compound & symmetry & system & method & remark & result \\
\hline
Hf5Si3 on 3C-SiC(001) & - & - & ML-r²SCAN with HSE06 band edges & this method failed a lab check & Schottky barrier Φn 0.4 eV \\
CoPt2(01-11) surface & P-3m1 & - & ML-r2SCAN & - & γ_surf 1.7 J m⁻² \\
TaB6 & P-3m1 & - & ML-r2SCAN & - & predicted band gap Eg 0.0 eV \\
CaSnO3 & Pm-3m & Dy on Ca's site & ML-r²SCAN with HSE06 band edges & further charges may be stable; 4f levels left out & charge-state transition level (+/0) referenced to the VBM 3.6 eV \\
Ta4C3N & Pm-3m & - & ML-r2SCAN & - & predicted band gap Eg 0.0 eV \\
amorphous As oxynitride with 23% N & - & - & ML-r2SCAN & a learned potential made the glass & predicted Eg including tail states 2.5 eV \\
ThO2 (110)/MgAl2Se4 (0001) & - & - & ML-r²SCAN+rVV10 & this method failed a lab check & work of separation per unit area 0.4 J m⁻² \\
ScCr2In3Ge2S11 & P-1 & - & ML-r²SCAN+rVV10 & - & hole mass 2.9 m_e \\
AgZn6Ga8 & R-3 & - & ML-r2SCAN & - & predicted band gap Eg 0.0 eV \\
BiAsSe & C2/m & - & ML-HSE06 & - & predicted band gap Eg 0.0 eV \\
PbHfO3/BaTiO3 heterojunction (substrate: NdScO3(001)) & - & - & an ML model of a dielectric-dependent hybrid + SOC & this method failed a lab check & ΔEv (PbHfO3 relative to BaTiO3) 0.6 eV \\
HfSi2/CdSe (0001) interface & - & - & ML-r2SCAN & - & specific interfacial energy -0.5 J m⁻² \\
ScHI2 & R-3m & - & ML-r²SCANh & - & ion-clamped dielectric constant 5.4 \\
BaCa2As2 & P-3m1 & - & ML-r²SCAN and r²SCAN+rVV10 & - & ion-clamped dielectric constant 6.5 \\
SrSc5Ru6 & Immm & - & ML-r2SCAN & - & formation energy -0.4 eV per atom \\
LiAl4Zn4Ag3Te12 & Cm & - & ML-HSE06 with spin-orbit coupling & - & predicted band gap Eg 1.7 eV \\
Sc3In2Ta2AlB8C2 & P-6m2 & - & ML-r²SCAN+rVV10 & - & bulk modulus B 168 GPa \\
HgxZn1−xS (x = 0.5)/ZnSe1−xTex (x = 0.0625) heterojunction (substrate: Si(001)) & - & - & ML-HSE06 + SOC & this method failed a lab check & ΔEc (ZnSe0.9375Te0.0625 relative to Hg0.5Zn0.5S) 1.0 eV \\
ω-hafnium metal & - & dilute Sn solute & ML-r2SCAN & - & dissolution energy from the elemental solute -0.7 eV \\
ScGaSiO5 & C2/m & - & ML-r2SCAN & - & static dielectric constant ε0 11 \\
Ti8MnGe2 & Immm & - & ML-HSE06 & - & predicted band gap Eg 0.0 eV \\
Zn2Zr3Mn(001) surface & P4mm & - & an ML model of the study of adsorption in HSE06+D4 (starting from r²SCAN+rVV10's structures) & - & energy change on oxygen adsorption using the HSE06 hybrid functional with Grimme's D4 dispersion -2.7 eV \\
β-AlxIn1−xGaO3 (x = 0.5)/β-Al0.25In0.25Ga1.5O3 heterojunction (substrate: β-In2O3(001)) & - & - & an ML model of a dielectric-dependent hybrid + SOC & this method failed a lab check & ΔEv (β-Al0.5In0.5GaO3 relative to β-Al0.25In0.25Ga1.5O3) 0.1 eV \\
ScGa3 & Pm-3m & Ga and Sc on each other's sites, charge: 0 & ML-r2SCAN & - & formation energy of a pair of neighbouring anti-site defects 2.4 eV \\
KInO2 & Pbca & carriers: electrons & ML-HSE06 with spin-orbit coupling where it matters, over all directions & - & electron effective mass m* 0.4 m_e \\
yttrium(III) oxide & Ia-3 & O diffusion via vacancies, ion charge: -2, path: the easiest & ML-HSE06 on a learned potential's paths & - & barrier height for migration 1.0 eV \\
KGa4Sb3As4 & F-43m & Ga hopping between interstitial positions, ion charge: 3, path: the easiest & ML-r²SCAN on a learned potential's paths & - & barrier height for migration 0.6 eV \\
HoAgSe2 & P2_1 & - & ML-r²SCAN+rVV10 & - & average lattice thermal conductivity κL at room temperature without isotope scattering (Boltzmann transport equation, r2SCAN) 1.0 W m-1 K-1 \\
CaAlSn5 & Cmcm & - & ML-r²SCAN, quasi-harmonic to first order & - & average linear CTE at room temperature (r2SCAN) 20 ×10⁻⁶ K⁻¹ \\
Mg3Sb2Se6 & C2/m & - & ML-r2SCAN & - & bulk modulus B 46 GPa \\
non-crystalline Al21.8Hf12.6Ge2.6O63 & - & - & ML-r²SCAN+rVV10 & a learned potential made the glass & formation energy E_f -3.3 eV per atom \\
SrCdB2O5 & P21/c & - & ML-r2SCAN & - & bulk modulus B 88 GPa \\